Surrogate-model predictions

| formula | symmetry | case | functional | remark | result |
|---|---|---|---|---|---|
| monoclinic HfO2 | - | first-neighbour pair formed by one Ti atom in place of a host Hf atom and the Be interstitial | ML-predicted HSE06 | shallow levels aren't counted | -1/-2 transition level relative to the CBM (downward) 0.34 eV |
| wurtzite AlN | - | single Nb atom replacing Al and As substituting for N side by side | surrogate HSE06 | shallow levels aren't counted | +1/0 transition level relative to the CBM (downward) 1.82 eV |
| α-quartz SiO2 | - | As on Si's site next to interstitial Li | ML-estimated HSE06 | shallow levels aren't counted | charge transition level (+2/+1) below the conduction band minimum 4.95 eV |
| wurtzite GaN | - | Ni on Ga's site next to a vacancy of Ga | ML-estimated HSE06 | shallow levels aren't counted | +1/0 level below the conduction band minimum 2.56 eV |
| bixbyite Y2O3 | - | carbon on the oxygen site beside aluminum in place of one yttrium atom | estimated HSE06 | shallow levels aren't counted | depth of the +1/0 level below the CBM 2.15 eV |
| zinc-blende GaP | - | single Mo atom replacing Ga as a nearest neighbour of one Te atom in place of a host P atom | ML-predicted HSE06 | shallow levels aren't counted | ε(+1/0) measured down from the conduction band edge 0.99 eV |
| rutile TiO2 | P42/mnm | single B atom replacing Ti next to interstitial Cu | ML-estimated HSE06 | shallow levels aren't counted | transition level below conduction band (+1/0) 1.44 eV |
| h-BN | P63/mmc | vacancy of B next to interstitial Na | ML-estimated HSE06 | shallow levels aren't counted | transition level below conduction band (-1/-2) 1.99 eV |
| InGaZnO4 | P2/m | F on O's site next to Te on O's site, an ordered alloy | estimated HSE06 | shallow levels aren't counted | CBM-referenced depth of ε(+3/+1) 2.15 eV |
| zinc-blende SiGe | - | B_Ge substitutional defect paired with the Mg_Si substitutional defect at nearest-neighbour distance, an ordered alloy | ML-estimated HSE06 | shallow levels aren't counted | 0/-1 thermodynamic level below the CBM 1.01 eV |
| HfZrO4 | Pc | single Se atom replacing O immediately neighbouring substitutional In on the Zr site, an ordered alloy | ML-HSE06 | shallow levels aren't counted | -1/-2 transition level relative to the CBM (downward) 0.05 eV |
| zinc-blende GaSb | - | O_Sb substitutional defect in the first coordination shell of Ga at a site normally held by Sb | estimated HSE06 | shallow levels aren't counted | transition level below conduction band (-1/-3) 0.04 eV |
| monoclinic ZrO2 | - | Mn at an interstitial site as a nearest neighbour of an interstitial C atom | surrogate HSE06 | shallow levels aren't counted | +2/+1 thermodynamic level below the CBM 2.71 eV |